# Properties predicted by machine learning for materials that may not exist

When triclinic Cu5AgIn6Si11P20Se4 (P1) is calculated with ML-hybrid DFT (HSE06), the volume is 21 Å^3/atom.
When trigonal ZnVAsO6 (P-31c) is calculated with ML-r2SCAN+SOC, the linear spin-splitting coefficient of the conduction band is 0.000 eV Å.
We ran ML-DFT (r2SCAN) on orthorhombic ZrCo2Al10 (Cmcm) and found that its energy gain of the FM state over the most stable alternative spin configuration is 1 meV per magnetic atom.
We ran ML-DFT (r2SCAN) on Mg3Mn9Si2N4 (Cmcm) and found that its volume scaling exponent of the magnetic moment is 1.0.
When monoclinic Ag2HgGeF8 (P2/m) is calculated with ML-r2SCAN shifted to the HSE06 gap, the direct-transition absorption onset at α = 10 × 10⁴ cm⁻¹ is 5.1 eV.
When tetragonal Zn3Ni10P3Rh5 (P4/mmm) is calculated with ML-DFT (r2SCAN), the ρλ along the worst axis is 24 ×10⁻¹⁶ Ω m².
When hexagonal Zr3NiPt2Ga3 (P-62m) is calculated with ML-DFT (r2SCAN), the DOS at the Fermi level is 0.24 per eV per atom.
We ran ML-DFT (r2SCAN) on cubic TaRhAlBe (F-43m) and found that its binding energy per atom relative to free atoms (SOC included) is 5.5 eV/atom.